# A fitted model's guesses (not calculations)

- FeK4Te3 (Cmc21): ML-DFT (r2SCAN) bulk modulus B 16.4 GPa
- IrTiZn2 (I4/mmm): ML-DFT (r2SCAN) bulk modulus B 171 GPa
- La3Pt4Si4 (Immm): ML-DFT (r2SCAN) bulk modulus B 127 GPa
- Al2SeSn (I-42d): ML-DFT (r2SCAN) bulk modulus B 53 GPa
- CoMgO6Si2 (C2/c): ML-r2SCAN+U bulk modulus B 131 GPa
- Hf4Ir3 (I4/mmm): ML-DFT (r2SCAN) bulk modulus B 190 GPa
- cubic perovskite O3PaRb: ML-DFT (r2SCAN) bulk modulus B 142 GPa
- Au6Ca9La5S10Sb6 (F-43m): ML-r2SCAN+D4 bulk modulus B 62 GPa